Machine-learning estimates, not calculations

Ge in Fd-3m, diffusing Hf interstitials carrying total charge +2, diamond-cubic
functional: ML-predicted r2SCAN
migration energy: 1.46 eV

c-Si, Mn atom at an interstitial site next to a Mn_i interstitial
functional: ML-predicted HSE06
binding energy at E_F = mid-gap: 0.77 eV

α-Al2O3, Ca replacing an Al atom paired with Fe at an Al site
functional: ML-estimated HSE06
complex binding energy for total charge +1: 0.87 eV

m-HfO2, N on O's site next to a vacancy of Hf
functional: surrogate HSE06
remark: shallow levels aren't counted
position of the -3/-5 level above the VBM: 3.26 eV

α-quartz SiO2, Ga_Si-Se_O pair
functional: ML-HSE06
remark: shallow levels aren't counted
CBM-referenced depth of ε(+1/0): 5.53 eV

B1 MgO, C_O-S_O pair
functional: ML-HSE06
binding energy when E_F lies at the conduction band's bottom: 0.49 eV

β-Ga2O3, molybdenum in place of one gallium atom paired with a nitrogen atom occupying an oxygen site
functional: ML-estimated HSE06
reaction energy gain for Mo_Ga(0) + N_O(-1) → Mo_Ga–N_O(-1): 0.08 eV

bixbyite In2O3, F in place of one O atom paired with a Mn interstitial
functional: ML-predicted HSE06
binding energy (positive if they attract) (F_O(+1) + Mn_i(+1) → F_O–Mn_i(+2)): -0.3 eV

zinc-blende BAs, nearest-neighbour configuration of the F-on-As substitution and Si substituting for B
functional: ML-HSE06
reaction energy gain for F_As(-1) + Si_B(+1) → F_As–Si_B(0): 1.83 eV

ceria (CeO2), nearest-neighbor pair of a H atom at an interstitial site and a V_Ce vacancy
functional: ML-HSE06
binding energy (positive if they attract) (v_Ce(0) + H_i(+1) → v_Ce–H_i(+1)): 1.08 eV

Ti in P63/mmc, vacancy-mediated N_Ti (V_Ti partner), hcp
functional: estimated r2SCAN
migration barrier: 1.59 eV

ZnTe in F-43m, Ru migration by the interstitial mechanism, zinc-blende, charge 0
functional: ML-r2SCAN
migration energy: 0.88 eV

wurtzite ZnO in P63mc, Sn on the Zn site beside substitutional Be on the Zn sublattice
functional: surrogate HSE06
binding energy of the complex formed via Be_Zn(0) + Sn_Zn(+1) + e⁻ → Be_Zn–Sn_Zn(0): 0.2 eV

BeO in P63mc, Te_O with a neighbouring V_O carrying total charge +2, wurtzite
functional: ML-predicted HSE06
activation energy for migration: 3.96 eV

4H-SiC, Ga occupying one Si site directly beside one As atom in place of a host C atom
functional: ML-estimated HSE06
neutral binding energy: 3.48 eV

wurtzite AlN, Be_Al-Sn_Al pair
functional: ML-HSE06
binding energy of the +1 complex: 0.14 eV

InGaZnO4 in P2/m, Al on Ga's site next to Cd on In's site, an ordered alloy
functional: ML-predicted HSE06
binding energy (positive if they attract) (Al_Ga(0) + Cd_In(+1) → Al_Ga–Cd_In(+1)): 0.04 eV

hafnon, HfSiO4, Be_Hf-La_Hf complex
functional: estimated HSE06
reaction energy gain for Be_Hf(+1) + La_Hf(0) → Be_Hf–La_Hf(+1): 1.36 eV

zinc-blende InP in F-43m, nearest-neighbour configuration of one Cu atom in an interstitial position and an extra C atom between lattice sites
functional: ML-estimated HSE06
remark: shallow levels aren't counted
thermodynamic charge transition level (+3/+2) from the valence band: 0.15 eV

TiO2, +6 state of diffusing Mo interstitials, anatase
functional: ML-r2SCAN
kinetic barrier to long-range diffusion: 2.3 eV

bulk 2H-MoS2, Hf on Mo's site next to Zn on Mo's site
functional: surrogate HSE06
remark: shallow levels aren't counted
distance of the 0/-1 level below the conduction band: 1.38 eV

zinc-blende GaP in F-43m, one Zr atom in place of a host Ga atom with S occupying one P site as its nearest neighbour
functional: surrogate HSE06
binding energy (positive if they attract) (between neutral defects): 0.98 eV

SnO, +1 state of Fe_i, tetragonal
functional: ML-predicted r2SCAN
long-range migration barrier: 0.48 eV

tetragonal SrTiO3, first-neighbour pair formed by Sc at a site normally held by Ti and an interstitial Li atom
functional: ML-HSE06
binding energy (positive if they attract) (between neutral defects): 2.99 eV

cuprite Cu₂O in Pn-3m, no. 224, migration of the vanadium interstitial, +5 charge state
functional: estimated DFT-HSE06
migration barrier: 1.1 eV

rhombohedral LaAlO3, mobile interstitial Br in the +1 charge state
functional: ML-predicted r2SCAN
migration enthalpy: 1.5 eV

bixbyite Y2O3, first-neighbour pair formed by one Sn atom in place of a host Y atom and Ga occupying one Y site
functional: ML-predicted HSE06
pair binding energy (Ga_Y(0) + Sn_Y(+1) → Ga_Y–Sn_Y(+1)): 0.35 eV

La2O3 in P-3m1, Br in interstitial configuration in charge state -1, hexagonal
functional: ML-predicted r2SCAN
migration barrier: 0.98 eV

alpha-quartz GeO2 in P3121, complex of substitutional C on the O sublattice and a Sc atom occupying a Ge site
functional: ML-HSE06
energy gain upon C_O(-2) + Sc_Ge(-1) → C_O–Sc_Ge(-3): -1.62 eV

bixbyite Sc2O3, Fe substituting for Sc and Zr at a site normally held by Sc on neighbouring sites
functional: ML-estimated HSE06
remark: shallow levels aren't counted
location of ε(+1/0) above the valence band edge: 2.93 eV

zinc-blende GaAs in F-43m, nearest-neighbour configuration of substitutional F on the As site and an extra K atom between lattice sites
functional: ML-HSE06
neutral complex dissociation energy: 0.78 eV

α-CaF2, Zr on Ca's site next to interstitial O
functional: surrogate HSE06
binding energy at E_F = the conduction band's bottom: 0.09 eV